Crystal  Method  Remark  Electron injection barrier [eV]
Pm-3m NdZn(110) on Pnma BiCuS2(100)  ML-r2SCAN+rVV10 with HSE06 band edges  this method failed a lab check; 4f levels left out  0.19
Fm-3m Co2FeAl(100)/Ia-3 In2O3(100) interface  ML-r2SCAN+rVV10 with HSE06 band edges  this method failed a lab check  -0.28
R-3m Y2C(10-14)/Pnma CaZrO3(100) interface  ML-r2SCAN+rVV10 with HSE06 band edges  this method failed a lab check  0.78
Pnma Cr3C(001) on F-43m GaSb(110)  ML-r2SCAN+rVV10 with HSE06 band edges  this method failed a lab check  0.35
Pm-3m VTc(111) on P42/nmc ZrO2(001)  ML-r2SCAN+rVV10 with HSE06 band edges  this method failed a lab check  1.27
Pm-3m ScPt3(100)/Cmcm BaPdS2(010) interface  ML-r2SCAN+rVV10 with HSE06 band edges  this method failed a lab check  -0.01
I4/mmm Pt2Si(100)/I-42d CdGeAs2(101) interface  ML-r2SCAN+rVV10 with HSE06 band edges  this method failed a lab check  0.22
C2/m Hf2Te(001)/Fm-3m HfO2(110) interface, coincidence cell 2  ML-r2SCAN+rVV10 with HSE06 band edges  this method failed a lab check  0.89
Pm-3m YbIn(100)/P2_12_12_1 As2O5(101) interface  ML-r2SCAN+rVV10 with HSE06 band edges  this method failed a lab check  0.06
Fm-3m LaMg3(111)/R-3m KYS2(10-14) interface  ML-r2SCAN+rVV10 with HSE06 band edges  this method failed a lab check  0.33
P-3m1 Ta2C(01-11) on I-42d MgGeAs2(100)  ML-r2SCAN+rVV10 with HSE06 band edges  this method failed a lab check  0.88
I4/mmm TiAl3(112)/Pnma BaCu2S2(101) interface  ML-r2SCAN+rVV10 with HSE06 band edges  this method failed a lab check  0.99
P6_222 TaGe2(10-11)/C222_1 BaNb2O6(010) interface  ML-r2SCAN+rVV10 with HSE06 band edges  this method failed a lab check  0.33
P4/mmm MnPt(110)/F-43m NbFeSb(100) interface  ML-r2SCAN+rVV10 with HSE06 band edges  this method failed a lab check  0.48
R3m NiS(10-11)/Pnma Sr2Si(010) interface  ML-r2SCAN+rVV10 with HSE06 band edges  this method failed a lab check  0.53
Fm-3m Pd(100) on P63mc BeO(10-10), fit 2  ML-r2SCAN+rVV10 with HSE06 band edges  this method failed a lab check  5.53
Pnma PtSi(100) on Fm-3m CaF2(111)  ML-r2SCAN+rVV10 with HSE06 band edges  this method failed a lab check  3.52
I4_1md NbP(101)/Pcca BiGaO3(001) interface, coincidence cell 2  ML-r2SCAN+rVV10 with HSE06 band edges  this method failed a lab check  0.63
P-31m Ta2N(10-10)/I4_1/a CaWO4(001) interface  ML-r2SCAN+rVV10 with HSE06 band edges  this method failed a lab check  0.92
Fm-3m TaC(100)/Pbcn MgNb2O6(010) interface, coincidence cell 2  ML-r2SCAN+rVV10 with HSE06 band edges  this method failed a lab check  0.70
Im-3m V(110) on P63mc AlN(10-10)  ML-r2SCAN+rVV10 with HSE06 band edges  this method failed a lab check  2.43
R-3m PdCoO2(0001)/Cmc2_1 Y3GaO6(110) interface  ML-r2SCAN+rVV10 with HSE06 band edges  this method failed a lab check  2.21
I4/mmm TiAl3(112) on R-3c AlF3(10-11)  ML-r2SCAN+rVV10 with HSE06 band edges  this method failed a lab check  3.19
Pm-3m HfRu(100)/P-6m2 InSe(0001) interface  ML-r2SCAN+rVV10 with HSE06 band edges  this method failed a lab check  0.63
Pnma NiSi(111)/Fd-3m MgAl2O4(110) interface, coincidence cell 2  ML-r2SCAN+rVV10 with HSE06 band edges  this method failed a lab check  3.29
Fm-3m Cu(111)/Cmc2_1 Si2N2O(100) interface  ML-r2SCAN+rVV10 with HSE06 band edges  this method failed a lab check  4.08
Pa-3 CoS2(100)/P-31m BaSb2O6(10-11) interface  ML-r2SCAN+rVV10 with HSE06 band edges  this method failed a lab check  1.22
Pm-3m Fe4N(110) on Fd-3m ZnGa2O4(100)  ML-r2SCAN+rVV10 with HSE06 band edges  this method failed a lab check  0.89
Pm-3n Nb3Sn(100)/Fm-3m CeO2(110) interface  ML-r2SCAN+rVV10 with HSE06 band edges  this method failed a lab check  0.68
Fm-3m Rh2P(100)/I-42d CuAlTe2(001) interface  ML-r2SCAN+rVV10 with HSE06 band edges  this method failed a lab check  1.76
P4/mmm TiAl(110)/Pm-3m RbAu(110) interface  ML-r2SCAN+rVV10 with HSE06 band edges  this method failed a lab check  -0.22
I4_1md NbAs(001)/P6_3/mmc LiO(10-10) interface  ML-r2SCAN+rVV10 with HSE06 band edges  this method failed a lab check  2.14